At the ML-r2SCAN+rVV10 with HSE06 band edges level, Pt(111) on LiTaO3(11−20) (lithium niobate structure) shows an electron barrier of 2.08 eV.

At the ML-r2SCAN+rVV10 with HSE06 band edges level, the Pd(111)/CaO(110) interface shows an electron barrier of 2.76 eV.

According to ML-r2SCAN+rVV10 with HSE06 band edges, In(101) on YAlO3(010) (orthorhombic perovskite structure) has an electron barrier of 3.52 eV.

At the ML-r2SCAN+rVV10 with HSE06 band edges level, the Re(0001)/ThO2(110) interface shows an electron barrier of 2.77 eV.

According to ML-r2SCAN+rVV10 with HSE06 band edges, the Cu(001)/HfSiO4(100) interface has an electron barrier of 2.54 eV.

According to ML-r2SCAN+rVV10 with HSE06 band edges, the Sn(100)/β-silicon nitride-type Si3N4(10−10) interface has an electron barrier of 3.48 eV.

According to ML-r2SCAN+rVV10 with HSE06 band edges, Tl(0001) on MgF2(100) (rutile structure) has an electron barrier of 1.61 eV.

At the ML-r2SCAN+rVV10 with HSE06 band edges level, the Ir(111)/Li2O(111) interface shows an electron barrier of 5.47 eV.

At the ML-r2SCAN+rVV10 with HSE06 band edges level, the Al(111)/YF3(111) interface shows an electron barrier of 3.23 eV.

According to ML-r2SCAN+rVV10 with HSE06 band edges, CuZn(110) on LiGaO2(100) (β-NaFeO2 structure) has an electron barrier of 1.79 eV.

At the ML-r2SCAN+rVV10 with HSE06 band edges level, the In(101)/LiTaO3(11−20) interface shows an electron barrier of 0.92 eV.

According to ML-r2SCAN+rVV10 with HSE06 band edges, the CoAl(110)/Ta3N5(110) interface has an electron barrier of 0.39 eV.

At the ML-r2SCAN+rVV10 with HSE06 band edges level, the Pt(001)/CaZrO3(001) interface shows an electron barrier of 2.63 eV.

According to ML-r2SCAN+rVV10 with HSE06 band edges, Na(110) on YF3(111) (β-YF3 structure) has an electron barrier of 2.37 eV.

At the ML-r2SCAN+rVV10 with HSE06 band edges level, the NiAl(110)/Ta2O5(111) interface shows an electron barrier of 0.85 eV.

According to ML-r2SCAN+rVV10 with HSE06 band edges, the CuAu(101)/Sr-ended SrZrO3(101) interface has an electron barrier of 2.33 eV.

At the ML-r2SCAN+rVV10 with HSE06 band edges level, the Sb(0001)/LaOCl(001) interface shows an electron barrier of 2.00 eV.

At the ML-r2SCAN+rVV10 with HSE06 band edges level, the AgMg(110)/Li2SiO3(100) interface shows an electron barrier of 2.42 eV.

At the ML-r2SCAN+rVV10 with HSE06 band edges level, the In(101)/BaWO4(101) interface shows an electron barrier of 2.24 eV.

According to ML-r2SCAN+rVV10 with HSE06 band edges, the Mg(0001)/Mg-ended KMgF3(001) interface has an electron barrier of 3.25 eV.

According to ML-r2SCAN+rVV10 with HSE06 band edges, the V(110)/LaAlO3(10−10) interface has an electron barrier of 1.37 eV.

At the ML-r2SCAN+rVV10 with HSE06 band edges level, the Cu3Au(111)/diamond-type C(111) interface shows an electron barrier of 3.82 eV.

At the ML-r2SCAN+rVV10 with HSE06 band edges level, the Ru(0001)/BeAl2O4(100) interface shows an electron barrier of 5.27 eV.

At the ML-r2SCAN+rVV10 with HSE06 band edges level, Al(001) on InTaO4(010) (wolframite structure) shows an electron barrier of 0.98 eV.

At the ML-r2SCAN+rVV10 with HSE06 band edges level, the Rh(111)/SrSnO3(001) interface shows an electron barrier of 0.62 eV.

According to ML-r2SCAN+rVV10 with HSE06 band edges, AgMg(110) on LiYF4(101) (scheelite structure) has an electron barrier of 2.92 eV.

According to ML-r2SCAN+rVV10 with HSE06 band edges, the Be(0001)/CaMoO4(001) interface has an electron barrier of 0.71 eV.

At the ML-r2SCAN+rVV10 with HSE06 band edges level, the Ti(0001)/zinc blende-type BN(110) interface shows an electron barrier of 3.26 eV.

According to ML-r2SCAN+rVV10 with HSE06 band edges, Pd(111) on K-ended KMgF3(001) (cubic perovskite structure) has an electron barrier of 5.92 eV.

According to ML-r2SCAN+rVV10 with HSE06 band edges, the Nb(110)/LaInO3(100) interface has an electron barrier of 0.63 eV.

According to ML-r2SCAN+rVV10 with HSE06 band edges, the Cr(110)/β-gallia-type Ga2O3(100) interface has an electron barrier of 0.16 eV.

According to ML-r2SCAN+rVV10 with HSE06 band edges, Pb(001) on CaCO3(10−14) (calcite structure) has an electron barrier of 3.50 eV.